A fitted model's guesses for possibly hypothetical materials (not calculations):

monoclinic Sr₂PdO₃ in C2/c by ML-r²SCAN -> vibrational Helmholtz energy A_vib at 600 K -97 meV atom⁻¹
orthorhombic FeHfIn₁₂ in Amm2 by ML-r²SCAN -> vibrational Helmholtz energy A_vib at 600 K -249 meV atom⁻¹
BaBeHF3 in Pnma by ML-r²SCAN -> vibrational Helmholtz energy A_vib at 600 K -44 meV atom⁻¹
monoclinic NaGeO₂F₂ in P2₁/c by ML-r²SCAN -> vibrational Helmholtz energy A_vib at 600 K -58 meV atom⁻¹